ML-r2SCAN+rVV10 with HSE06 band edges predicts that R-3m BaTiF6(01-12) on F-43m GaN(100), fit 2 has a hole barrier from BaTiF6 into GaN of -4.4 eV.